Predictions of a model fitted to DFT:

crystal	symmetry	method	remark	result
trigonal CaSb2O6(11-20)/tetragonal TiAl3(001) interface	-	ML-r2SCAN+rVV10	this method failed a lab check	ideal work of separation (W_sep) 3.89 J/m2
PtSn2/O-terminated diamond(100) contact	-	ML-DFT (r2SCAN)	-	γ_int -1.40 J/m2
(101) Li3SiHg2PSe8 surface	P21/c	ML-r2SCAN+rVV10	-	surface energy 0.31 J/m2
trigonal SrMg2As2(0001)/tetragonal CuGaS2(110) heterointerface	-	ML-r2SCAN+rVV10 with HSE06 band edges	-	Ev(SrMg2As2) - Ev(CuGaS2) 0.18 eV
cubic KBr(100)/hexagonal AlN(11-20) interface	-	ML-r2SCAN+rVV10	this method failed a lab check	ideal work of separation (W_sep) 0.46 J/m2
orthorhombic SnWO4(010) covered by face-centered cubic Au(110)	-	ML-r2SCAN+rVV10 with HSE06 band edges	this method failed a lab check	n-type barrier height 0.38 eV
MnAl4V4Tc2Ni15	P4/mmm	ML-DFT (r2SCAN)	-	predicted energy gap 0.00 eV
PbTiO3/PbGeO3 on a (001) NaSbO3 substrate	-	an ML model of a dielectric-dependent hybrid with spin–orbit coupling	this method failed a lab check	Ec(PbGeO3) - Ec(PbTiO3) -1.83 eV